Estimated by a model fitted to DFT

[ML-HSE] silicon carbide (space group F4̄3m, cubic), Si-vacancy-assisted migration of Si-site Re, 3C, q = 0: migration barrier = 4.58 eV
[estimated HSE] Sc2O3 (space group Ia-3), Sb migration by the interstitial mechanism, bixbyite, charge +5: migration barrier = 2.51 eV
[ML-predicted r²SCAN] Cu2O (space group Pn-3m), Ar migration by the interstitial mechanism, cuprite, charge 0: migration barrier = 0.33 eV
[surrogate r²SCAN] ordered Hf₀.₅Zr₀.₅O₂ (space group Pc, monoclinic), Al diffusing interstitially, ordered ferroelectric, q = +1: migration barrier = 1.98 eV
[surrogate r²SCAN] titanium nitride (space group Fm3̄m, cubic), N-vacancy-assisted migration of N-site Ta, rock-salt: migration barrier = 3.82 eV
[estimated r²SCAN] carbon (space group Fd3̄m, cubic), Zn diffusing interstitially, diamond-cubic, q = 0: migration barrier = 2.64 eV
[ML-estimated r²SCAN] hafnium oxide (space group Pca2₁, orthorhombic), As diffusing interstitially, polar orthorhombic, q = +3: migration barrier = 2.06 eV
[ML-HSE] BN (space group F-43m), Bi migration by the interstitial mechanism, zinc-blende, charge +3: migration barrier = 3.78 eV